* rhombohedral Zr5H3Se3I5Cl4 (R3): ML-HSE06 predicted band gap 1.61 eV
* hexagonal CsHf2N3 (P6_3/mmc): ML-HSE06 predicted band gap 2.14 eV
* hexagonal Ba5Cr3O12F (P6_3): ML-HSE06 predicted band gap 2.28 eV
* monoclinic AgScZrSn2Ta2O13 (P2_1): ML-HSE06 predicted band gap 3.89 eV
* tetragonal K3Zn2F7 (I4/mmm): ML-HSE06 predicted band gap 6.66 eV
* monoclinic Ti4O3(RbO3)2 (P2_1/c): ML-HSE06 predicted band gap 4.89 eV
* triclinic Pr2Al3InCu2O11 (P1): ML-HSE06 (remark: 4f levels left out) predicted band gap 3.34 eV
* rhombohedral CsBS2 (R-3c): ML-HSE06 predicted band gap 3.94 eV
* orthorhombic Mg3Zn3BS7 (Fmm2): ML-HSE06 predicted band gap 1.39 eV
* Si2P3Br15OF8 (P422): ML-HSE06 predicted band gap 3.58 eV
* orthorhombic KPrMgTe3 (Pnnm): ML-HSE06 (remark: 4f levels left out) predicted band gap 2.01 eV
* monoclinic SrCa4P8 (C2/m): ML-HSE06 predicted band gap 1.89 eV
* tetragonal PbC4O4 (I4_1/amd): an ML model of an optimally tuned hybrid predicted band gap 4.81 eV
* monoclinic LaTl3F6 (P2_1/c): ML-HSE06 predicted band gap 4.84 eV
* triclinic AgBi6Zr6S19Cl5 (P-1): ML-HSE06 predicted band gap 1.94 eV
* tetragonal Na2RaSnS4 (I-42m): ML-HSE06 predicted band gap 3.50 eV